1. Sr3Ge4 (strontium germanide) (space group Immm, No. 71): ML-DFT (r2SCAN) formation energy per atom -0.62 eV/atom